Estimates, from a fitted model

Columns: ML-estimated polycrystalline bulk modulus [GPa]; ML-estimated characteristic Debye temperature [K]; ML-estimated room-temperature thermal conductivity [W/(m K)]
CdPtO3 is 190 340 6.9
NiBa2SeO6 is 92 350 2.48
InK3S3 is 21.7 210 1.24
Gd5SbO6 is 109 320 2.29
LiAlRh4O8 (F-43m) is 185 440 7.4
Be13Mn3SmCe is 115 570 10.2
Ba4NaB3O9 is 64 310 1.31
GaTe4Pd is 37.4 180 1.88
Yb2Zr2O7 (Fd-3m) is 182 500 2.51
Al0.97Si0.03 is 79 440 136
KI3 is 7.3 97 0.58
AgGe2P3 is 80 340 3.79
O3TlB is 128 350 7.3
Al2Eu2Ba3Ge4 is 38.4 210 1.19
Ti2EuO5 is 141 490 2.52
KZr3F13 is 34.7 310 1.90